According to ML-r2SCAN+rVV10, Si6H22Br4O16P4Zn4 [No. 2] has an electron DOS mass m_de of 1.29 m_0.
According to ML-r2SCAN+U and HSE06, Mn4IBr6F17 [No. 14] has an ε_ionic of 4.01.
According to ML-DFT-r2SCAN, Y8GeAs4P3 [No. 141] has an ε_2^inter(1 eV) of 10.6.
According to ML-r2SCAN+rVV10 shifted to the HSE06 gap, Zn2CdSeO2 [Pca21] has an ideal PCE at 0.5 μm absorber thickness (direct transitions only) of 26.3 %.
According to ML-r2SCAN shifted to the HSE06 gap + spin-orbit coupling, LaAgO2 [No. 166] has a refractive index perpendicular to the c axis at 589 nm of 2.16.
According to ML-r2SCAN+rVV10, La6Ge6TeS8 [C2/m] has an ε_2^inter(1.25 eV) of 5.12.
According to ML-r2SCAN+rVV10, NaCu2ICl2 [No. 15] has a transverse wave speed c_T of 1.42 km/s.
At the ML-DFT-r2SCAN level, stannic fluoride [No. 19] shows a m*_h,∥c of 15.6 m_0.